Calculated results with some random noise added

| crystal | system | theory | binding energy (energy cost of separating the pair) for (As_B-Vac_B)′ formed from As_B^{•} + Vac_B′′ [eV] |
|---|---|---|---|
| cubic BAs | antisite As on the B sublattice adjacent to a vacant B site | approximate DFT-HSE06 | 2.65 |